film of BN(0001) (P6$_3$/mmc) on CaZrO$_3$(001) (Pnma) by ML-r²SCAN+rVV10 (remark: this method failed a lab check) → work of separation 0.45 J/m²
film of Au(110) (Fm-3m) on PtS$_2$(0001) (P-3m1) by ML-r²SCAN+rVV10 (remark: this method failed a lab check) → work of separation 0.96 J/m²
film of ZnSb(010) (Pbca) on MgF$_2$(110) (P4$_2$/mnm), coincidence cell 3 by ML-r²SCAN+rVV10 (remark: this method failed a lab check) → work of separation 0.37 J/m²
Pm-3m LaAlO3(110) on I-42d CuInSe2(110) by ML-r²SCAN+rVV10 (remark: this method failed a lab check) → work of separation 1.02 J/m²
film of Hf$_3$Si$_2$(110) (P4/mbm) on Cu$_2$HgSiS$_4$(010) (Pmn2$_1$) by ML-r²SCAN+rVV10 (remark: this method failed a lab check) → work of separation 2.93 J/m²
film of Ru(0001) (P6$_3$/mmc) on ZnSiN$_2$(010) (Pna2$_1$) by ML-r²SCAN+rVV10 (remark: this method failed a lab check) → work of separation 2.72 J/m²
film of CaTe(100) (Fm-3m) on Ga$_2$O$_3$(100) (C2/m) by ML-r²SCAN+rVV10 (remark: this method failed a lab check) → work of separation 0.48 J/m²
film of Zr(10-11) (P6$_3$/mmc) on CuGaS$_2$(110) (I-42d) by ML-r²SCAN+rVV10 (remark: this method failed a lab check) → work of separation 2.89 J/m²
film of InN(0001)A (P6$_3$mc) on PrOI(001) (P4/nmm) by ML-r²SCAN+rVV10 (remark: this method failed a lab check) → work of separation 0.53 J/m²
film of Ba$_3$As$_2$O$_8$(0001) (R-3m) on Si(100) (Fd-3m) by ML-r²SCAN+rVV10 (remark: this method failed a lab check) → work of separation 0.41 J/m²
film of NaHF$_2$(11-20) (R-3m) on Mg$_3$Sb$_2$(0001) (P-3m1) by ML-r²SCAN+rVV10 (remark: this method failed a lab check) → work of separation 0.72 J/m²
film of MgSe$_2$(100) (Pa-3) on Na$_3$As(0001) (P6$_3$/mmc) by ML-r²SCAN+rVV10 (remark: this method failed a lab check) → work of separation 0.61 J/m²